Compound; Space group; Theory; Remark; Result
CaMn4O5; C2/c; ML-r2SCAN+U and HSE06; -; ε(0) 18
KFeCl₄; P2₁2₁2₁; ML-r²SCAN; -; ε_elec from r2SCAN 2.9
Zn₀.₁₈₇₅Cd₀.₈₁₂₅Se/Al₀.₆₂₅Ga₀.₃₇₅As₀.₄₃₇₅Sb₀.₅₆₂₅, pseudomorphic on InP(001); -; ML-HSE06 + spin-orbit coupling; this method failed a lab check; conduction band lineup (Al₀.₆₂₅Ga₀.₃₇₅As₀.₄₃₇₅Sb₀.₅₆₂₅ measured from Zn₀.₁₈₇₅Cd₀.₈₁₂₅Se) 1.1 eV
IrCuP; P4/nmm; ML-HSE06; -; estimated Eg 0.0 eV